A fitted model's guesses for real and hypothetical materials (not first-principles results).

We ran ML-r2SCAN meta-GGA on Y2MgRh5Si2 (space group P4/mbm, no. 127) and found that its plasma frequency is 3.3 eV. We ran ML-r2SCAN meta-GGA on SrMg3Rh4O12 (space group Im-3, no. 204) and found that its plasma frequency is 1.5 eV. We ran ML-r2SCAN meta-GGA on Co5RhPt2 (space group I4/mmm) and found that its plasma frequency is 5.9 eV. We ran ML-r2SCAN meta-GGA on Zr4Ti3Co2 (space group C2/m, no. 12) and found that its plasma frequency is 2.3 eV. We ran ML-r2SCAN meta-GGA on La4Au2In5 (space group P2/m, no. 10) and found that its plasma frequency is 3.4 eV. We ran ML-r2SCAN meta-GGA on In3MnFe8 (space group R3m, no. 160) and found that its plasma frequency is 4.4 eV. When YCa2SnN (space group P4/mmm) is calculated with ML-r2SCAN meta-GGA, the plasma frequency is 0.7 eV. When TaNb4Ga (space group P4/mmm, no. 123) is calculated with ML-r2SCAN meta-GGA, the plasma frequency is 5.1 eV. When LaTiPt2Zn (space group I-4m2) is calculated with ML-r2SCAN meta-GGA, the plasma frequency is 3.2 eV. When MgSc6MnNi (space group P21, no. 4) is calculated with ML-r2SCAN, from the Fermi surface, the average Drude plasma frequency is 1.3 eV. We ran ML-r2SCAN+rVV10 on Ba2InSbP (space group P21/m, no. 11) and found that its plasma frequency is 2.1 eV. When Ba5Al4Ag3Mo6Pd2 (space group I-4m2, no. 119) is calculated with ML-r2SCAN meta-GGA, the plasma frequency is 2.0 eV. We ran ML-r2SCAN meta-GGA on CeNi2Sn2 (space group P4/nmm, no. 129) and found that its ħω_p (r²SCAN) is 3.5 eV. When SbV2Zn2 (space group P4/mbm, no. 127) is calculated with ML-r2SCAN meta-GGA, the plasma frequency is 1.6 eV. When Ca3Pd2Zn4 (space group C2/m, no. 12) is calculated with ML-r2SCAN meta-GGA, the plasma frequency is 4.7 eV. When Nb4Ru5Sn4 (space group P-43m, no. 215) is calculated with ML-r2SCAN meta-GGA, the plasma frequency is 1.5 eV. When Sr6RhAg2 (space group P21/c, no. 14) is calculated with ML-r2SCAN meta-GGA, the plasma frequency is 2.0 eV. We ran ML-r2SCAN meta-GGA on La6ScZn4Sb8Pd19 (space group C2/m) and found that its plasma frequency is 2.6 eV. We ran ML-r2SCAN meta-GGA on YHf2N3 (space group P63mc, no. 186) and found that its plasma frequency is 3.5 eV. We ran ML-r2SCAN meta-GGA on Ni3Zn5 (space group P63/mmc) and found that its plasma frequency is 5.4 eV. When Mg5Sc5Ta5Ni2Ir3 (space group Imm2, no. 44) is calculated with ML-r2SCAN meta-GGA, the plasma frequency is 2.2 eV. We ran ML-r2SCAN meta-GGA on CaPd3Al2 (space group P6/mmm, no. 191) and found that its plasma frequency is 5.4 eV. When Ho5Sb4Se (space group I4/m, no. 87) is calculated with ML-r2SCAN+rVV10, the plasma frequency is 3.4 eV. When Ca3Fe2Zn2Sb4 (space group P-3m1) is calculated with ML-r2SCAN meta-GGA, the plasma frequency is 0.8 eV.